Ba4Te3Se (Pmmm), at 300 K / ML-r2SCAN+rVV10 / phonon frequency below which 50% of the heat is carried: 45.4 cm^-1
Au3SiP7 (P21/m), 300 K / ML-DFT (r2SCAN) / phonon frequency below which 50% of the heat is carried: 34.7 cm^-1
Cd3Cu4Ag2Pt3O12 (P1), 300 K / ML-DFT (r2SCAN) / phonon frequency below which 50% of the heat is carried: 43.1 cm^-1
CuSiSe3 (C2/m), at 300 K / ML-r2SCAN+rVV10 / phonon frequency below which 50% of the heat is carried: 47.4 cm^-1
Sr4PtZr2O10 (Cmce), at 300 K / ML-DFT (r2SCAN) / phonon frequency below which 50% of the heat is carried: 69.9 cm^-1
Ba3AlP3 (Cmce), 300 K / ML-r2SCAN+rVV10 / phonon frequency below which 50% of the heat is carried: 29.0 cm^-1
FrCuThTe3 (Cmcm), 300 K / ML-r2SCAN+rVV10 / phonon frequency below which 50% of the heat is carried: 28.2 cm^-1
Rb3Na3SnGe2O9 (Pna21), 300 K / ML-r2SCAN+U / phonon frequency below which 50% of the heat is carried: 34.4 cm^-1
PrRhVO6 (P312), 300 K / ML-DFT (r2SCAN) / phonon frequency below which 50% of the heat is carried: 64.3 cm^-1
Ba2B24C (P-4n2), 300 K / ML-DFT (r2SCAN) / phonon frequency below which 50% of the heat is carried: 107 cm^-1
Mg2SnGeP4 (I-4), 300 K / ML-DFT (r2SCAN) / phonon frequency below which 50% of the heat is carried: 49.3 cm^-1
ZnInCrS4 (Imma), 300 K / ML-DFT (r2SCAN) / phonon frequency below which 50% of the heat is carried: 41.8 cm^-1
Ba2H3I (P-3m1), 300 K / ML-DFT (r2SCAN) / phonon frequency below which 50% of the heat is carried: 51.8 cm^-1
HoPS (Pnma), at 300 K / ML-DFT (r2SCAN) / phonon frequency below which 50% of the heat is carried: 67.6 cm^-1
LaGdNb2O8 (Amm2), 300 K / ML-DFT (r2SCAN) / phonon frequency below which 50% of the heat is carried: 67.7 cm^-1
LaBiV2O8 (I-4m2), at 300 K / ML-DFT (r2SCAN) / phonon frequency below which 50% of the heat is carried: 61.9 cm^-1
potassium orthogermanate (P-1), 300 K / ML-DFT (r2SCAN) / phonon frequency below which 50% of the heat is carried: 40.9 cm^-1
SrCdSiSe4 (Ama2), 300 K / ML-DFT (r2SCAN) / phonon frequency below which 50% of the heat is carried: 27.9 cm^-1
AlMoO3 (Pnma), at 300 K / ML-r2SCAN+U / phonon frequency below which 50% of the heat is carried: 80.1 cm^-1
NaHgGaS3 (Cm), at 300 K / ML-DFT (r2SCAN) / phonon frequency below which 50% of the heat is carried: 31.3 cm^-1
Ca4ScO4N (Pmc21), 300 K / ML-r2SCAN+U / phonon frequency below which 50% of the heat is carried: 97 cm^-1
ZrTi2O6 (P1), at 300 K / ML-r2SCAN+U / phonon frequency below which 50% of the heat is carried: 71.4 cm^-1
MgZnS2 (I-42d), 300 K / ML-DFT (r2SCAN) / phonon frequency below which 50% of the heat is carried: 46.9 cm^-1
Cd2Al2S5 (P-3m1), 300 K / ML-DFT (r2SCAN) / phonon frequency below which 50% of the heat is carried: 58.1 cm^-1
Ce3ZnInS7 (P63), 300 K / ML-DFT (r2SCAN) / phonon frequency below which 50% of the heat is carried: 31.9 cm^-1
Al2MoO6 (P321), 300 K / ML-DFT (r2SCAN) / phonon frequency below which 50% of the heat is carried: 82.6 cm^-1
barium manganese fluoride (I41/amd), 300 K / ML-r2SCAN+U / phonon frequency below which 50% of the heat is carried: 39.4 cm^-1
NiSnTeO6 (P42nm), at 300 K / ML-r2SCAN+U / phonon frequency below which 50% of the heat is carried: 82.4 cm^-1
Ba2PtZrO6 (Fm-3m), 300 K / ML-DFT (r2SCAN) / phonon frequency below which 50% of the heat is carried: 73.6 cm^-1
buckhornite (Pb2BiAuTe2S3), 300 K / ML-r2SCAN+rVV10 / phonon frequency below which 50% of the heat is carried: 40.6 cm^-1
Fr2CeEuBi2 (P1), at 300 K / ML-r2SCAN+rVV10 / phonon frequency below which 50% of the heat is carried: 18.4 cm^-1
Li3La(BO3)2 (P-1), 300 K / ML-DFT (r2SCAN) / phonon frequency below which 50% of the heat is carried: 54.8 cm^-1